Estimated by a model fitted to DFT

B1 magnesium monoxide, Zn–Zr complex (ZnMg–ZrMg); ML-DFT-HSE06; binding energy of the complex (Zn_Mg^- + Zr_Mg^0 → (Zn_Mg-Zr_Mg)^-, positive if bound) 0.53 eV
cuprite red copper oxide, Ba–N complex (BaCu–NO); surrogate DFT-HSE06 (remark: shallow levels aren't counted); ε(+/0) − Ev 0.22 eV
corundum (aluminum(III) oxide), Be–Sn complex (BeAl–SnAl); surrogate DFT-HSE06; binding energy of the complex (Be_Al^- + Sn_Al^+ → (Be_Al-Sn_Al)^0, positive if bound) 0.77 eV
zinc blende ZnTe (F-43m), vacancy-mediated Si diffusion on the Zn sublattice, -2 charge state; estimated DFT-r2SCAN; migration barrier 1.56 eV
indium gallium zinc oxide (P2/m), Ge–Mn complex (Ge_In–Mn_i), ordered alloy; surrogate DFT-HSE06; binding energy of the complex (neutral defects, positive if bound) 0.22 eV
ZrO2 (P21/c), Ru migration by the interstitial mechanism, monoclinic, charge +2; ML-estimated DFT-r2SCAN; migration barrier 3.32 eV
2H-WS2 (P63/mmc), Fe on W's site next to Nb on W's site; ML-DFT-HSE06 (remark: shallow levels aren't counted); ε(-/3-) − Ev 1.46 eV
diamond cubic elemental silicon (Fd-3m), Co–S complex (CoSi–SSi); estimated DFT-HSE06; binding energy of the complex (Co_Si^- + S_Si^+ → (Co_Si-S_Si)^0, positive if bound) 1.5 eV
2H-aluminium nitride, Ca–Cl complex (CaAl–ClN); estimated DFT-HSE06; binding energy of the complex (neutral defects, positive if bound) 4.72 eV
cubic yttrium sesquioxide, Be–Cu complex (Be_Y–Cu_i); surrogate DFT-HSE06 (remark: shallow levels aren't counted); Ec − ε(+/0) 3.02 eV
rhombohedral lanthanum aluminium oxide (R-3c), N_i diffusion, -3 charge state; ML-DFT-HSE06; migration barrier 1.61 eV
ordered ferroelectric hafnium zirconate (Pc), Ar_i diffusion, neutral; surrogate DFT-r2SCAN; migration barrier 1.34 eV
o-hafnium(IV) oxide (Pca2_1), Mg–W complex (MgHf–WHf); surrogate DFT-HSE06; binding energy of the complex (Mg_Hf^2- + W_Hf^2+ → (Mg_Hf-W_Hf)^0, positive if bound) 0.98 eV
wurtzite gallium mononitride, Cl–N complex (Cl_N–N_i); surrogate DFT-HSE06; binding energy of the complex (neutral defects, positive if bound) 1.92 eV
α-quartz germanium(IV) oxide (P3_121), Cd_i diffusion, +2 charge state; ML-estimated DFT-r2SCAN; migration barrier 0.29 eV
β-trisilicon tetranitride (P6_3/m), Mg–Sn complex (MgSi–SnSi); ML-DFT-HSE06; binding energy of the complex (Mg_Si^0 + Sn_Si^0 + h⁺ → (Mg_Si-Sn_Si)^+, positive if bound) 0.39 eV
C (Fd-3m), Ge on C's site next to interstitial Mn; surrogate DFT-HSE06 (remark: shallow levels aren't counted); Ec − ε(2+/+) 3.58 eV
zinc blende indium monophosphide (F-43m), Ba_i diffusion, +2 charge state; ML-predicted DFT-HSE06; migration barrier 1.44 eV
zirconium(IV) silicate (I4_1/amd), Zr–Li complex (Zr_Si–Li_i); estimated DFT-HSE06 (remark: shallow levels aren't counted); ε(+/-) − Ev 5.51 eV
zinc-blende GaAs (F-43m), Ga on As's site next to Re on Ga's site; ML-predicted DFT-HSE06 (remark: shallow levels aren't counted); ε(-/2-) − Ev 1.21 eV
cubic scandium sesquioxide, F–Fe complex (F_i–Fe_i); surrogate DFT-HSE06; binding energy of the complex (F_i^- + Fe_i^0 → (F_i-Fe_i)^-, positive if bound) 0.3 eV
zinc blende aluminium arsenide, F–Ta complex (FAs–TaAl); estimated DFT-HSE06; binding energy of the complex (neutral defects, positive if bound) 1.4 eV
zinc blende cadmium(II) telluride (F-43m), B–Be complex (B_Cd–Be_i); ML-DFT-HSE06; binding energy of the complex (neutral defects, positive if bound) 0.75 eV
quartz (silicon(IV) oxide) (P3_221), Fe–O complex (Fe_i–O_i); surrogate DFT-HSE06; binding energy of the complex (Fe_i^0 + O_i^- → (Fe_i-O_i)^-, positive if bound) 2.82 eV